Please note that all values here are machine-learned estimates of the indicated method's results, not actual calculations or measurements. Some random noise has been added.

This section concerns C occupying one Ge site directly beside an interstitial Li atom in Ge (Fd-3m), whose binding energy (cost of moving the two defects far apart, all species neutral) in surrogate HSE06 is 0.16 eV.
At the surrogate HSE06 level, the binding energy (neutral pair relative to its separate neutral parts, positive if bound) for a single C atom replacing O paired with the Cu_i defect at nearest-neighbour distance in SnO (P4/nmm) is 0.4 eV.
The entry for Mg at a site normally held by Si next to substitutional Mn on the Ge site in SiGe, ordered as zinc blende (the real alloy is random) records the surrogate HSE06 defect-pair binding energy (all species neutral, positive for attraction) as 0.9 eV.
For a system consisting of interstitial Nb sitting between the Re (hcp) film and the Si(001) surface (remark: an idealized interface), the surrogate r2SCAN interfacial dopant segregation energy is -1.45 eV.
The predicted solute segregation energy (energy with the dopant at its preferred interface site less that with it in the semiconductor) for an interstitial Cl atom placed at the Ni-on-Si(001) interface (remark: an idealized interface), using surrogate r2SCAN, is -2.7 eV.
Estimated interfacial segregation energy for Mo at an interstitial site in the interfacial region of Be/Ge(111) (remark: an idealized interface) (surrogate r2SCAN): -1.6 eV.
Within the surrogate HSE06 approximation, the interstitial trapping energy for the defect in Ge (Fd-3m) made by adding a single B interstitial to a dopant-vacancy complex of composition GaV (remark: all defects neutral) takes the value 5.4 eV.
The interfacial dopant segregation energy that surrogate r2SCAN assigns to an interface between Pt2Ga3 (relaxed from COD 7221119) and Si(111) containing the C_i defect (remark: an idealized interface) is -1.3 eV.
Q: What is the surrogate r2SCAN interfacial segregation energy for F at an interstitial site located at the Si(110)/Ir2Si (Co2Si type) boundary (remark: an idealized interface)? A: about -0.3 eV.
The short answer is that the surrogate HSE06 neutral binding energy (referenced to the two isolated neutral defects, positive if pairing is favoured) for the Pd_i defect and a single Te atom replacing O side by side in monoclinic ZrO2 is about 0.8 eV.
Turning to Ta(110) bonded to BaO(110) (rock salt structure) with 1/4 ML of Cl in between (remark: this method failed a lab check: a work of adhesion's change between two substrates), the surrogate r2SCAN+rVV10 relaxed separation energy per unit area amounts to about 1.7 J/m2.
